Properties predicted by machine learning for known or invented materials

Compound	Space group	Theory	Bulk modulus [GPa]
Ti2MnNiPt2Al2	#115	ML-DFT-r2SCAN	190
Dy4HgSe2	R-3m	ML-r2SCAN+rVV10	69
Y2MnZn2Ag2Ru	I4/mmm	ML-DFT-r2SCAN	93
Mg7CaMn6O14	P4mm	ML-r2SCAN+U	157